Estimates from a network trained on simulations for known or invented materials (not simulated directly)

Within ML-DFT-r2SCAN, MoNi4 on GaAs(110) is found to have a specific interface energy γi of 0.9 J/m^2.